LiZnPS4 (space group I-4), at 300 K by ML-r2SCAN meta-GGA -> wavenumber below which vibrational modes carry 50% of the heat current 42.1 1/cm
Cs3La3ZrS8 (space group R-3m) by ML-r2SCAN + spin-orbit coupling -> conduction-electron spin splitting 0.0 meV